Calculated results with some random noise added

* monoclinic HfO2, nearest-neighbor pair of substitutional tantalum on the hafnium sublattice and a Sr_Hf substitution: approximate HSE06 stabilization energy of the pair in Sr_Hf(-2) + Ta_Hf(0) → Sr_Hf–Ta_Hf(-2) -0.08 eV
* β-Si3N4, B_Si-P_Si pair: approximate HSE06 (remark: some electrons of B_Si–P_Si(-4) may be the host's own; B_Si–P_Si(-4) may not be converged) -2/-4 level relative to the VBM 5.41 eV
* wurtzite AlN in P63mc, Al monovacancy and Zr substituting for Al on neighbouring sites: approximate HSE06 charge transition level (+2/+1) below the conduction band minimum 4.96 eV
* monoclinic ZrO2, interstitial F atom with charge +1: approximate r2SCAN (remark: The r2SCAN search in 96 sites also met a path whose top is at only about 1.8 eV; The lowest form's or the saddle's largest moves, in the smaller cell and then in HSE06, add up to over 0.8 Å, so HSE06's value is less sure; At the highest saddle the closed shell isn't the lowest electronic state; If the spin changes on the way, to 2 unpaired electrons, the barrier in r2SCAN could be as low as 1.91 eV) migration barrier (within the (1 0 0) plane) 2.46 eV
* Si in Fd-3m, diffusing Mo interstitials, q = 0, diamond-cubic: approximate r2SCAN (remark: At the highest saddle the closed shell isn't the lowest electronic state; If the spin changes on the way, to 2 unpaired electrons, the barrier in r2SCAN could be as low as 2.26 eV; If the spin changes on the way, to 2 unpaired electrons, the barrier in HSE06 could be as low as 2.20 eV; If the spin changes on the way, to 4 unpaired electrons, the barrier in r2SCAN in the smaller cell could be as low as 2.32 eV) migration enthalpy (in all three dimensions) 2.83 eV
* 3C-SiC, Al on Si's site next to a vacancy of C: approximate HSE06 binding energy (positive if they attract) (Al_Si(-1) + v_C(+2) → Al_Si–v_C(+1)) 1.14 eV
* C-type Y2O3, Al-on-Y substitution with the N-on-O substitution as its nearest neighbour: approximate HSE06 thermodynamic +4/+3 level above the valence band 1.03 eV
* α-Al2O3, interstitial Pd atoms in charge state 0: approximate r2SCAN energy barrier for diffusion (excluding formation) (within the (0 0 1) plane) 1.6 eV
* wurtzite GaN, In at a site normally held by Ga with a vacant Ga site as its nearest neighbour: approximate HSE06 (remark: In_Ga–v_Ga can rearrange into a lower defect) energy released by the reaction In_Ga(0) + v_Ga(0) → In_Ga–v_Ga(0) -0.07 eV
* HfZrO4 in Pc, H atom at an interstitial site beside Si on the Hf site, an ordered alloy: approximate HSE06 complex binding energy, Si_Hf(0) + H_i(-1) → Si_Hf–H_i(-1) 1.36 eV
* α-quartz SiO2, S_O substitutional defect and substitutional S on the O site on neighbouring sites: approximate HSE06 E_B (neutral) 0.29 eV
* LiTaO3 in R3c, interstitial Ni atoms in the +2 charge state, rhombohedral, unpaired electrons: 2: approximate HSE06 diffusion barrier (within the (0 0 1) plane) 2.2 eV
* h-BN in P63/mmc, complex of aluminum substituting for boron and carbon on the boron site: approximate HSE06 (remark: some electrons of Al_B–C_B(-2) may be the host's own; the host may rearrange around Al_B–C_B(-2)) -1/-2 level relative to the VBM 5.66 eV